interface of GaSb0.125As0.875 with AlAs, pseudomorphic on ZnSe(110)
functional: ML-HSE06+SOC
estimated second layer's gap: 1.9 eV

Y2PdPt5 [Pbam]
functional: ML-DFT-r2SCAN
colour CIELAB (L*): 80